Pm-3m LaSn3(110) on F-43m AlAs(110) by ML-r2SCAN+rVV10 with HSE06 band edges (remark: this method failed a lab check) → electron Schottky barrier 0.92 eV
cubic SrTiO3 (100) contacted by orthorhombic HfSi2 (010) by ML-r2SCAN+rVV10 with HSE06 band edges (remark: this method failed a lab check) → electron Schottky barrier 0.25 eV
tetragonal Zn3P2 (001) contacted by fcc Ag (111) by ML-r2SCAN+rVV10 with HSE06 band edges (remark: this method failed a lab check) → electron Schottky barrier 0.90 eV
M'-GdTaO4 (010) contacted by cubic NdSe (100) by ML-r2SCAN+rVV10 with HSE06 band edges (remark: this method failed a lab check; 4f levels left out) → electron Schottky barrier 0.45 eV
tetragonal Pb2ZrTiO6 (110) [perovskite (100)] contacted by orthorhombic MoP2 (010) by ML-r2SCAN+rVV10 with HSE06 band edges (remark: this method failed a lab check) → electron Schottky barrier 1.65 eV
P4/nmm TaMoN(001) on I4/mmm Sr2TiO4(001) by ML-r2SCAN+rVV10 with HSE06 band edges (remark: this method failed a lab check) → electron Schottky barrier 0.01 eV
rock-salt NaH (100) contacted by orthorhombic Cu3Ge (100), coincidence cell 2 by ML-r2SCAN+rVV10 with HSE06 band edges (remark: this method failed a lab check) → electron Schottky barrier 2.35 eV
Pm-3m ScPd3(100) on P4mm BaTiO3(100) by ML-r2SCAN+rVV10 with HSE06 band edges (remark: this method failed a lab check) → electron Schottky barrier 0.12 eV
Pm-3m TmAu(110) on Fm-3m HfO2(110) by ML-r2SCAN+rVV10 with HSE06 band edges (remark: this method failed a lab check; 4f levels left out) → electron Schottky barrier 0.93 eV
cubic RbGeI3 (110) contacted by hexagonal YGa2 (0001) by ML-r2SCAN+rVV10 with HSE06 band edges (remark: this method failed a lab check) → electron Schottky barrier 0.44 eV
Fm-3m Al(111) on Pbcn AlTaO4(010) by ML-r2SCAN+rVV10 with HSE06 band edges (remark: this method failed a lab check) → electron Schottky barrier 0.52 eV
tetragonal CuAlSe2 (101) contacted by hexagonal La (0001) by ML-r2SCAN+rVV10 with HSE06 band edges (remark: this method failed a lab check) → electron Schottky barrier 0.61 eV